Q: What does ML-r2SCAN+rVV10 with HSE06 band edges give for the ML BiOI/Sc(0001) interface (remark: this method failed a lab check)?
A: The n-SBH is -0.79 eV.

Task: estimate the ML-r2SCAN+rVV10 result for O and S on each other's sites in Bi3O2S3 (I4/mmm) (charge: 0).
Answer: antisite pair formation energy (nearby sites) 2.00 eV

Task: estimate the ML-r2SCAN result for the VPt/AlGaSb₂(110) interface.
Answer: energy per unit interface area 0.48 J m-2

Task: estimate the ML-HSE06 result for RbTm(SO4)2 (P2/c) (remark: 4f levels left out).
Answer: estimated bandgap 7.91 eV

Task: estimate the ML-r2SCAN+rVV10 result for a-La₀.₅Al₀.₂₆Zn₀.₂₄O₀.₅₇₉N₀.₅₃₄ (remark: a learned potential made the glass).
Answer: tensile modulus 88 GPa

Q: What does ML-r2SCAN give for a-B₄₄C₃₆H₂₀ (at.%, ρ = 2.203 g/cm³) (remark: a learned potential made the glass)?
A: The zero-frequency dielectric constant is 11.5.

Q: What does ML-r2SCAN give for orthorhombic Sr₃La₂O₅ (Immm, #71)?
A: The E_f is -2.97 eV atom⁻¹.

Task: estimate the ML-r2SCAN+rVV10 result for amorphous Zr42B36As22 oxynitride with 62% N (remark: a learned potential made the glass).
Answer: density 4.55 g/cm^3

Q: What does ML-r2SCAN+rVV10 give for C18H12CuSe12 (P-1)?
A: The ħω_p is 0.74 eV.

Task: estimate the ML-r2SCAN result for amorphous Si62Sr27Ta11 oxide (remark: a learned potential made the glass).
Answer: energy of formation -3.04 eV atom⁻¹

Task: estimate the ML-r2SCAN+rVV10 with HSE06 band edges result for Im-3m Fe(100) on Pm-3m BaSnO3(110), fit 3 (remark: this method failed a lab check).
Answer: n-SBH -0.52 eV

Task: estimate the ML-r2SCAN result for a (100)-oriented triclinic LiErZr₂O₆ surface (P1̄, #2) (remark: 4f levels left out).
Answer: E_vac − E_VBM 6.19 eV

Task: estimate the ML-r2SCAN result for a (001)-oriented monoclinic La₃Co₂Ni₄ surface (C2/m, #12).
Answer: workfunction 2.62 eV

Q: What does ML-r2SCAN+rVV10 with HSE06 band edges give for P6̄2m Yb₃Si₅(101̄0) deposited on Pmc2₁ AlGaN₂(100) [wurtzite (11-20)], lattice match 2 (remark: this method failed a lab check)?
A: The n-SBH is 1.96 eV.

Q: What does ML-r2SCAN+rVV10 with HSE06 band edges give for monolayer Bi2Se3 on Cu(100) (remark: this method failed a lab check)?
A: The n-SBH is -0.80 eV.

Task: estimate the ML-r2SCAN+rVV10 result for W(110) bonded to TaN(101̄0) (tungsten carbide structure) (remark: this method failed a lab check).
Answer: separation work 3.68 J m-2

Task: estimate the ML-r2SCAN result for orthorhombic La₂Cu (Fmmm, #69).
Answer: elastic shear modulus 14.5 GPa

Task: estimate the ML-r2SCAN result for tetragonal Ba₂HgO₄ (I4/mmm, #139).
Answer: elastic shear modulus 33.7 GPa

Q: What does ML-r2SCAN give for a (010)-oriented orthorhombic TbIrGe₂ surface (Immm, #71)?
A: The workfunction is 4.21 eV.

Task: estimate the ML-r2SCAN result for AcCo9Cu3SiGe (R3).
Answer: estimated bandgap 0.00 eV

Task: estimate the ML-HSE06 result for orthorhombic ordered SrBr₀.₅Cl₁.₅ (Amm2, #38).
Answer: estimated bandgap 6.19 eV

Task: estimate the ML-r2SCAN result for a-(Al₂O₃)₀.₄₁₆(CaO)₀.₅₄(La₂O₃)₀.₀₄₄ (remark: a learned potential made the glass).
Answer: zero-frequency dielectric constant 11.0

Q: What does ML-r2SCAN+rVV10 give for monoclinic CaLa₂Te₄ (P2/m, #10)?
A: The hole mass is 0.78 mₑ.

Task: estimate the ML-r2SCAN result for the a-ZrO₂/crystalline MoTa interface, with 4.5 O/nm² at the interface (remark: a learned potential made the glass; this method failed a lab check).
Answer: EWF 3.98 eV

Task: estimate the ML-r2SCAN result for hexagonal FrAl₃(SeO₃)₂F₆ (P6₃mc, #186) (remark: without LO-TO splitting).
Answer: maximum zone-center phonon frequency (no LO-TO splitting) 936 cm^-1

Task: estimate the ML-r2SCAN+D4 result for hexagonal CsTa₃Se₆ (P6̄2m, #189).
Answer: E_f -1.09 eV atom⁻¹

Q: What does ML-r2SCAN give for the Cs_H–H_Cs double antisite in monoclinic Cs₂NH₂ (C2, #5) (charge: 0)?
A: The antisite pair formation energy (nearby sites) is 2.44 eV.

Q: What does an ML model of a dielectric-dependent hybrid + SOC give for the LaInO₃–BiLuO₃ heterointerface, coherently strained to (001)-oriented BiYO₃ (remark: this method failed a lab check)?
A: The valence band step from the second layer to the first layer is -0.76 eV.

Q: What does ML-r2SCAN+rVV10 with HSE06 band edges give for the ML WS₂/HfN(100) interface (remark: this method failed a lab check)?
A: The n-SBH is 0.29 eV.

Q: What does ML-r2SCAN give for monoclinic Mg₇Zn₂Cd₂Se₁₁ (P2₁, #4)?
A: The r2SCAN high-frequency relative permittivity is 4.85.

Q: What does ML-r2SCAN, from the Fermi surface give for tetragonal Nb₅Si₄ (P4₁2₁2, #92)?
A: The average plasma frequency is 2.52 eV.

Q: What does ML-r2SCAN with HSE06 band edges give for O-site S (S_O) in triclinic CaMg₃Si₄O₁₂ (P1̄, #2) (growth conditions most conducive to defect formation) (remark: further charges may be stable)?
A: The formation energy with the Fermi level at midgap is 1.46 eV.